Estimated by a model fitted to DFT

YSi(010) covered by CoAl(110) / ML-estimated r²SCAN+rVV10 (remark: this method has passed no lab check, and failed one on pairs that react) / ideal work of separation 2.5 J/m^2
BaO-terminated BaSnO3(001) covered by K(110) / ML-estimated r²SCAN+rVV10 (remark: this method failed a lab check: a work of adhesion's change between two substrates) / ideal work of separation 0.5 J/m^2
Zr3AlN(001)/Ti3Ge(101) stack / ML-estimated r²SCAN+rVV10 / ideal work of separation 3.6 J/m^2
Cmcm Gd3NbO7(100) on P2/c ScTaO4(110) / ML-estimated r²SCAN+rVV10 / ideal work of separation 2.1 J/m^2
P4/mmm TiAl(001) on F-43m NiMnSb(111) / ML-estimated r²SCAN+rVV10 / ideal work of separation 3.7 J/m^2
F-43m CuBr(110) on Pnma YScO3(100) / ML-estimated r²SCAN+rVV10 / ideal work of separation 0.9 J/m^2
Sr3P4(110)/tetragonal PbTiO3(100) stack / ML-estimated r²SCAN+rVV10 / ideal work of separation 1.2 J/m^2
NiGe(001)/SrMg2Bi2(10-11) stack / ML-estimated r²SCAN+rVV10 (remark: this method failed a lab check: work of separation) / ideal work of separation 1 J/m^2
HfB12(110)/rhombohedral LaAlO3(10-14) stack / ML-estimated r²SCAN+rVV10 (remark: this method failed a lab check: work of separation) / ideal work of separation 2.7 J/m^2
Ir2Si(010)/Pd3B(001) stack / ML-estimated r²SCAN+rVV10 / ideal work of separation 3.8 J/m^2
Ta5N6(0001)/Zn(0001) stack / ML-estimated r²SCAN+rVV10 / ideal work of separation 2.2 J/m^2
MoO3(100) covered by AgMg(110) / ML-estimated r²SCAN+rVV10 (remark: this method failed a lab check: a work of adhesion's change between two substrates) / ideal work of separation 2.1 J/m^2
NbSe2(0001)/InVO4(010) stack / ML-estimated r²SCAN+rVV10 (remark: this method failed a lab check: work of separation) / ideal work of separation 0.3 J/m^2
ZnGa2O4(111)/Al5C3N(0001) stack / ML-estimated r²SCAN+rVV10 / ideal work of separation 2 J/m^2
Ti6Ge5(011)/Ga(001) stack / ML-estimated r²SCAN+rVV10 / ideal work of separation 2.5 J/m^2
Ta2C(0001)/cubic ZrO2(111) stack / ML-estimated r²SCAN+rVV10 (remark: this method failed a lab check: work of separation) / ideal work of separation 2.2 J/m^2
AlGaN2(100) [wurtzite (11-20)]/TlF(100) stack / ML-estimated r²SCAN+rVV10 / ideal work of separation 0.6 J/m^2
Cr3C2(001)/HoTl(100) stack / ML-estimated r²SCAN+rVV10 / ideal work of separation 3.7 J/m^2
ZrTe3(001)/BaB2Se6(001) stack / ML-estimated r²SCAN+rVV10 (remark: this method failed a lab check: work of separation) / ideal work of separation 0.3 J/m^2
Ni3Ge(100)/Mo2B(001) stack / ML-estimated r²SCAN+rVV10 / ideal work of separation 6.1 J/m^2
CuGaTe2(110)/ScNiBi(110) stack / ML-estimated r²SCAN+rVV10 / ideal work of separation 1.7 J/m^2
I41/amd Sn(110) on Pnma SrH2(011) / ML-estimated r²SCAN+rVV10 (remark: this method failed a lab check: work of separation) / ideal work of separation 0.8 J/m^2
Fm-3m VH2(110) on P4mm PbTiO3(210) / ML-estimated r²SCAN+rVV10 (remark: this method failed a lab check: work of separation) / ideal work of separation 1.9 J/m^2
ZrNi3(0001)/ErAuSn(110) stack / ML-estimated r²SCAN+rVV10 (remark: this method failed a lab check: work of separation) / ideal work of separation 3.1 J/m^2
Pb2ZrTiO6(100) [perovskite (110)]/Ba2In2O5(100) stack / ML-estimated r²SCAN+rVV10 / ideal work of separation 1.9 J/m^2
ThO2(111) covered by Cr(110) / ML-estimated r²SCAN+rVV10 (remark: this method failed a lab check: a work of adhesion's change between two substrates) / ideal work of separation 1.7 J/m^2
ZrGe(001)/Sn(101) stack / ML-estimated r²SCAN+rVV10 / ideal work of separation 1.6 J/m^2
ZrSi2(001) covered by Y(0001) / ML-estimated r²SCAN+rVV10 (remark: this method has passed no lab check, and failed one on pairs that react) / ideal work of separation 2.8 J/m^2
Yb(100)/NaH(100) stack / ML-estimated r²SCAN+rVV10 (remark: this method failed a lab check: work of separation) / ideal work of separation 0.6 J/m^2
Ni2In3(0001)/CrB(010) stack / ML-estimated r²SCAN+rVV10 / ideal work of separation 2.9 J/m^2
YbIn(100)/HfSiS(001) stack / ML-estimated r²SCAN+rVV10 / ideal work of separation 1.4 J/m^2
Fm-3m Cu(100) on Fd-3m LuRh2(111) / ML-estimated r²SCAN+rVV10 / ideal work of separation 3.7 J/m^2